Estimated by a model fitted to DFT

Formula & Space group & System & Method & Result \\
\hline
zinc-blende GaP & F-43m & Se on P's site next to Zn on Ga's site & ML-HSE & binding energy (positive if they attract) (Fermi level at mid-gap) 0.59 eV \\
ordered Hf$_{0.5}$Zr$_{0.5}$O$_2$ & Pc & lutetium–carbon defect pair (Lu$_{\mathrm{Zr}}$–C$_{\mathrm{Zr}}$), an ordered alloy & ML-predicted HSE & binding energy (positive if they attract) (C_Zr(+3) + Lu_Zr(-1) → C_Zr–Lu_Zr(+2)) 0.91 eV \\
α-quartz germanium oxide & P3$_1$21 & cadmium–arsenic defect pair (Cd$_{\mathrm{Ge}}$–As$_{\mathrm{O}}$) & ML-estimated HSE & binding energy (positive if they attract) (As_O(-1) + Cd_Ge(-2) → As_O–Cd_Ge(-3)) -0.95 eV \\
α-tin(II) oxide & P4/nmm & tin–barium defect pair (Sn$_{\mathrm{O}}$–Ba$_{\mathrm{Sn}}$) & ML-estimated HSE & binding energy (positive if they attract) (Ba_Sn(0) + Sn_O(+4) → Ba_Sn–Sn_O(+4)) 0.81 eV \\
monoclinic HfO2 & P21/c & N on O's site next to N on O's site & ML-HSE & binding energy (positive if they attract) (N_O(0) + N_O(+2) → N_O–N_O(+2)) 3.17 eV \\
hexagonal gallium mononitride & - & germanium–bromine defect pair (Ge$_{\mathrm{Ga}}$–Br$_{\mathrm{N}}$) & ML-predicted HSE & binding energy (positive if they attract) (Br_N(0) + Ge_Ga(+1) → Br_N–Ge_Ga(+1)) 0.36 eV \\
monoclinic ZrO2 & P21/c & Cu on Zr's site next to interstitial Ni & ML-predicted HSE & binding energy (positive if they attract) (Cu_Zr(0) + Ni_i(+3) → Cu_Zr–Ni_i(+3)) 1.24 eV \\
sphalerite zinc monoselenide & - & strontium–cadmium defect pair (Sr$_{\mathrm{Zn}}$–Cd$_{\mathrm{Zn}}$) & ML-HSE & binding energy (positive if they attract) (Fermi level at the conduction band's bottom) 0 eV \\